Machine-learning estimates.

With ML-r2SCAN+rVV10, we obtain for orthorhombic Sm4O4Se3 in #38 an electron effective mass of 0.242 electron masses. Calculations on trigonal SrIn3CoO7 in #164 with ML-r2SCAN+U yield an electron effective mass of 0.44 electron masses.